Mg6Zn16Si7 in P4122 was studied in ML-DFT-r2SCAN, where its room-temperature resistivity equals 27.3 uOhm cm.

Within ML-DFT-r2SCAN, a neutral O vacancy in BaSc4Hf2O12 in P1 (O-rich) is found to have an energy of formation of 0.86 eV.

amorphous Sb46In29Ta25 oxide was studied in ML-r²SCAN+rVV10 (remark: a learned potential made the glass), where its formation energy E_f equals -2.02 eV per atom.

Within ML-r²SCAN+rVV10, the Sc3Cu2Pt(010) surface in Cmmm is found to have a work function Φ of 3.62 eV.